Learned estimates of DFT results for materials that may not exist (not first-principles results):

* amorphous Ti/La-doped SrO (14 cation % Ti and 5 cation % La): ML-r2SCAN with HSE06's shift (remark: a learned potential made the glass; this method failed a lab check) estimated Tauc gap 4.19 eV
* amorphous Si54Zr46 oxide: ML-r2SCAN with HSE06's shift (remark: a learned potential made the glass; this method failed a lab check) estimated Tauc gap 5.63 eV
* amorphous germanium-antimony-tellurium-selenium (22 at.% Ge, 26 at.% Sb, 23 at.% Te and 29 at.% Se): ML-r2SCAN with HSE06's shift (remark: a learned potential made the glass; this method failed a lab check) estimated Tauc gap 0.71 eV
* amorphous indium-selenium-sulfur (44 at.% In, 50 at.% Se and 6 at.% S): ML-r2SCAN with HSE06's shift (remark: a learned potential made the glass; this method failed a lab check) estimated Tauc gap 1.13 eV
* amorphous B$_{28.6}$Si$_{16.1}$O$_{16.1}$N$_{39.3}$: ML-r2SCAN with HSE06's shift (remark: a learned potential made the glass; this method failed a lab check) estimated Tauc gap 4.45 eV
* amorphous La-Nb-Ta-Bi-O (cation ratio La:Nb:Ta:Bi = 41:37:13:9): ML-r2SCAN with HSE06's shift (remark: a learned potential made the glass; this method failed a lab check) estimated Tauc gap 4.40 eV
* amorphous aluminum-tellurium-selenium (35 at.% Al, 25 at.% Te and 40 at.% Se): ML-r2SCAN with HSE06's shift (remark: a learned potential made the glass; this method failed a lab check) estimated Tauc gap 1.73 eV
* amorphous Hf-Y-Mg-Ti-O (cation ratio Hf:Y:Mg:Ti = 67:22:9:2): ML-r2SCAN with HSE06's shift (remark: a learned potential made the glass; this method failed a lab check) estimated Tauc gap 5.01 eV
* amorphous hafnium-silicon-arsenic-selenium (48 at.% Hf, 16 at.% Si, 16 at.% As and 20 at.% Se): ML-r2SCAN with HSE06's shift (remark: a learned potential made the glass; this method failed a lab check) estimated Tauc gap 2.51 eV
* amorphous indium-tellurium-selenium (22 at.% In, 11 at.% Te and 67 at.% Se): ML-r2SCAN with HSE06's shift (remark: a learned potential made the glass; this method failed a lab check) estimated Tauc gap 1.09 eV
* amorphous Nb-Y-B-O (cation ratio Nb:Y:B = 54:42:4): ML-r2SCAN with HSE06's shift (remark: a learned potential made the glass; this method failed a lab check) estimated Tauc gap 4.44 eV
* amorphous niobium-tellurium-selenium (26 at.% Nb, 32 at.% Te and 42 at.% Se): ML-r2SCAN with HSE06's shift (remark: a learned potential made the glass; this method failed a lab check) estimated Tauc gap 1.24 eV